Machine-learning estimates, not calculations

Calculations on Cmcm ZrGe2(001) on Pm-3m TbMg(100) with surrogate r²SCAN+rVV10 yield a work of separation of 2.54 J/m².

Calculations on Fd-3m YRh2(111) on Fm-3m TaN(100) with surrogate r²SCAN+rVV10 yield a work of separation of 2.41 J/m².

With surrogate r²SCAN+rVV10, we obtain for the hexagonal Cd (10-11)/fcc Cu (111) interface a work of separation of 2.31 J/m².

Calculations on the fcc Cu (100)/β-Zr2N2S (0001) interface with surrogate r²SCAN+rVV10 (remark: this method failed a lab check: work of separation) yield a work of separation of 1.75 J/m².

With surrogate r²SCAN+rVV10, we obtain for P6/mmm LaZn5(0001) on Imm2 SrSi6N8(010) (remark: this method failed a lab check: work of separation) a work of separation of 1.93 J/m².

With surrogate r²SCAN+rVV10, we obtain for the cubic VN (100)/orthorhombic Ni3B (010) interface a work of separation of 3.06 J/m².

Calculations on the fcc Pt (111)/orthorhombic BaMgF4 (010) interface with surrogate r²SCAN+rVV10 (remark: this method failed a lab check: work of separation) yield a work of separation of 0.52 J/m².

Calculations on the C15 ZrW2 (111)/B2 ErMg (110) interface with surrogate r²SCAN+rVV10 yield a work of separation of 3.54 J/m².

With surrogate r²SCAN+rVV10, we obtain for the hexagonal C (0001)/hexagonal TiSe (10-10) interface a work of separation of 0.32 J/m².

Calculations on the cubic SrHg (100)/cubic IrP3 (100) interface with surrogate r²SCAN+rVV10 (remark: this method failed a lab check: work of separation) yield a work of separation of 2.32 J/m².

Calculations on the cubic YMg (100)/A-type Nd2O3 (01-11) interface with surrogate r²SCAN+rVV10 (remark: this method failed a lab check: work of separation) yield a work of separation of 1.51 J/m².

With surrogate r²SCAN+rVV10, we obtain for the trigonal NiTe2 (0001)/cubic SiGe (110) interface (remark: this method failed a lab check: work of separation) a work of separation of 0.96 J/m².

With surrogate r²SCAN+rVV10, we obtain for the orthorhombic Fe3Al2Si4 (001)/trigonal Se (10-10) interface (remark: this method failed a lab check: work of separation) a work of separation of 2.68 J/m².

Calculations on the tetragonal BaNb7O9 (001)/bcc Cr (110) interface with surrogate r²SCAN+rVV10 yield a work of separation of 1.88 J/m².

With surrogate r²SCAN+rVV10, we obtain for the trigonal GaAsO4 (01-12)/cubic BeS (110) interface a work of separation of 1.26 J/m².

Calculations on the tetragonal AlInP2 (100) [zincblende (110)]/cubic ZnGa2O4 (100) interface with surrogate r²SCAN+rVV10 yield a work of separation of 2.6 J/m².